Surrogate-model predictions

cubic Si(111)/α-Cr₂O₃(0001) stack by estimated r2SCAN+rVV10 → work of separation 2.2 J/m²
orthorhombic Co₂Si(100)/cubic Cs₂SnCl₆(100) stack by estimated r2SCAN+rVV10 (remark: this method failed a lab check: work of separation) → work of separation 0.5 J/m²
Mo-terminated rhombohedral MoB2-type MoB₂(0001)/AgMg(110) interface by estimated r2SCAN+rVV10 (remark: this method has passed no lab check, and failed one on pairs that react) → work of separation 3.1 J/m²
AlB2-type YSi₂(101̄1)/rhombohedral RbTbSe₂(0001) stack by estimated r2SCAN+rVV10 (remark: this method failed a lab check: work of separation) → work of separation 0.3 J/m²
L10 MnPt(110)/tetragonal ZnGeP₂(110) stack by estimated r2SCAN+rVV10 (remark: this method failed a lab check: work of separation) → work of separation 2.1 J/m²
hexagonal NbSe₂(0001)/rhombohedral NaTmS₂(101̄4) stack by estimated r2SCAN+rVV10 (remark: this method failed a lab check: work of separation) → work of separation 0.4 J/m²
tetragonal W₅Si₃(110)/anti-Ruddlesden–Popper Ca₄Bi₂O(001) stack by estimated r2SCAN+rVV10 (remark: this method failed a lab check: work of separation) → work of separation 1.4 J/m²
fcc Au(110)/tetragonal NbTe₄(110) stack by estimated r2SCAN+rVV10 → work of separation 1 J/m²
C49 ZrSi₂(010)/cubic ScAuSn(110) stack by estimated r2SCAN+rVV10 (remark: this method failed a lab check: work of separation) → work of separation 2.4 J/m²
cubic SiGe(110)/cubic Y₂O₃(110) stack by estimated r2SCAN+rVV10 → work of separation 2 J/m²
tetragonal MoSi₂(101)/cubic SrSe(100) stack by estimated r2SCAN+rVV10 (remark: this method failed a lab check: work of separation) → work of separation 0.8 J/m²
MoSi2-type TaNi₂(112)/fcc Al(100) stack by estimated r2SCAN+rVV10 → work of separation 4.1 J/m²
cubic Co₂MnSi(211)/α2-Ti₃Al(0001) stack by estimated r2SCAN+rVV10 → work of separation 4.6 J/m²
tetragonal Nb₅Te₄(110)/fcc Co(110) stack by estimated r2SCAN+rVV10 → work of separation 2 J/m²
cubic Sr₃SnO(100)/monoclinic TaSb₂(101̄) stack by estimated r2SCAN+rVV10 → work of separation 1.5 J/m²
Rh(001) on WO2(100) (tugarinovite structure) by estimated r2SCAN+rVV10 (remark: this method has passed no lab check, and failed one on pairs that react) → work of separation 2.4 J/m²
bcc V(110)/rhombohedral B(101̄1) stack by estimated r2SCAN+rVV10 (remark: this method failed a lab check: work of separation) → work of separation 5.2 J/m²
scheelite-type SrMoO₄(112)/Pb(111) interface by estimated r2SCAN+rVV10 (remark: this method failed a lab check: a work of adhesion's change between two substrates) → work of separation 0.4 J/m²
NiAl(110) on BaO-ended BaTiO3(001) (cubic perovskite structure) by estimated r2SCAN+rVV10 (remark: this method failed a lab check: a work of adhesion's change between two substrates) → work of separation 0.7 J/m²
tetragonal W₂B(001)/hexagonal Pt₂Si₃(101̄0) stack by estimated r2SCAN+rVV10 → work of separation 4.1 J/m²
cubic ScSb(100)/cubic MgRh₂O₄(100) stack by estimated r2SCAN+rVV10 (remark: this method failed a lab check: work of separation) → work of separation 3.2 J/m²
P4/mmm FePd(101) on P42/mnm IrO2(101) by estimated r2SCAN+rVV10 → work of separation 3.5 J/m²
δ-Ni₂Si(100)/orthorhombic SrSn(111) stack by estimated r2SCAN+rVV10 → work of separation 2.1 J/m²
orthorhombic Ag₃Sn(100)/hexagonal NbSi₂(101̄0) stack by estimated r2SCAN+rVV10 → work of separation 2.1 J/m²
C15 MgCu₂(110)/cubic Ag₂O(110) stack by estimated r2SCAN+rVV10 (remark: this method failed a lab check: work of separation) → work of separation 3 J/m²
C2/m Al2O3(100) on Pnma SrSnO3(010) by estimated r2SCAN+rVV10 → work of separation 2.2 J/m²
cubic ScAl₃(110)/cubic Ca(110) stack by estimated r2SCAN+rVV10 → work of separation 1.7 J/m²
orthorhombic RuAs₂(001)/hexagonal MoS₂(0001) stack by estimated r2SCAN+rVV10 → work of separation 0.8 J/m²
tetragonal Ba₄Sb₂O(001)/rhombohedral Sb₂Te₂Se(0001) stack by estimated r2SCAN+rVV10 → work of separation 0.4 J/m²
orthorhombic Nb₂B₃(010)/L21 Co₂FeAl(110) stack by estimated r2SCAN+rVV10 → work of separation 4.1 J/m²
CsCl-type LiTl(100)/tetragonal Ta₂Ni(101) stack by estimated r2SCAN+rVV10 → work of separation 2.4 J/m²
monoclinic NbTe₂(201̄)/rhombohedral Bi₂Te₂S(0001) stack by estimated r2SCAN+rVV10 (remark: this method failed a lab check: work of separation) → work of separation 0.3 J/m²